{"formula": "orthorhombic Sn₂Se₃", "sg": "Pnma, no. 62", "case": "vacancy-mediated selenium self-diffusion, ion charge: -2, path: the easiest", "xc": "ML-r2SCAN+rVV10 on a learned potential's paths", "migration energy ΔEm [eV]": 0.74}
{"formula": "Sr2GeO4", "sg": "I4/mmm", "case": "O migration by the vacancy mechanism, charge: -2, path: the easiest", "xc": "ML-r2SCAN on a learned potential's paths", "migration energy ΔEm [eV]": 0.64}
{"formula": "rhombohedral Sb₂Se₃", "sg": "R-3m, no. 166", "case": "vacancy-mediated antimony self-diffusion, ion charge: 3, path: the easiest", "xc": "ML-HSE06 on a learned potential's paths", "migration energy ΔEm [eV]": 0.87}
{"formula": "cubic TeCo", "sg": "F-43m, no. 216", "case": "vacancy-mediated tellurium self-diffusion, ion charge: 2, path: the easiest", "xc": "ML-r2SCAN on a learned potential's paths", "migration energy ΔEm [eV]": 1.47}
{"formula": "orthorhombic TiNiB", "sg": "Cmcm, no. 63", "case": "boron diffusing interstitially, path: the easiest", "xc": "ML-r2SCAN on a learned potential's paths", "migration energy ΔEm [eV]": 1.56}
{"formula": "tetragonal ordered Cd₀.₂Mg₀.₈Se", "sg": "I-4m2, no. 119", "case": "selenium diffusing interstitially, path: the easiest", "xc": "ML-r2SCAN on a learned potential's paths", "migration energy ΔEm [eV]": 0.38}
{"formula": "Rb2Mg7Zn5F26", "sg": "P21", "case": "F migration by the vacancy mechanism, charge: -1, path: the easiest", "xc": "ML-HSE06 on a learned potential's paths", "migration energy ΔEm [eV]": 0.49}
{"formula": "SrAg4P2", "sg": "R-3m", "case": "Sr migration by the interstitial mechanism, path: the easiest", "xc": "ML-r2SCAN on a learned potential's paths", "migration energy ΔEm [eV]": 0.88}